Surrogate-model predictions

ML-r²SCAN+rVV10 run on monoclinic MoO₂(010)/trigonal Ta₂C(01-11) finished: work of separation per unit area = 2.57 J/m^2